Learned estimates of DFT results for possibly hypothetical materials (not simulated directly)

With ML-r²SCAN+rVV10, we obtain for rhombohedral CEr2Te (10-14) in R-3m a workfunction of 3.78 eV.

With ML-r2SCAN meta-GGA, we obtain for the (0001) facet of hexagonal Zn3Ga2Al intermetallic in P6_3/mmc a workfunction of 4.21 eV.

Calculations on the (100) surface of LiBiMo2P9 in Pnma with ML-r²SCAN+rVV10 yield a workfunction of 4.63 eV.

With ML-r2SCAN meta-GGA, we obtain for the (0001) surface of BaPd2Au in R-3m a workfunction of 1.77 eV.

With ML-r2SCAN meta-GGA, we obtain for the (201) surface of In3Ga7 in C2/m a workfunction of 4.08 eV.

With ML-r2SCAN meta-GGA, we obtain for the (130) facet of orthorhombic Ru3ZnO (ruthenium zinc oxide) in Cmcm a workfunction of 4.67 eV.

With ML-r2SCAN meta-GGA, we obtain for the (103) facet of tetragonal TlAg6Te4 (thallium silver telluride) in I4/mmm a workfunction of 4.93 eV.

With ML-r²SCAN+rVV10, we obtain for the (111) facet of orthorhombic Zr3PdN (zirconium palladium nitride) in Cmcm a workfunction of 3.81 eV.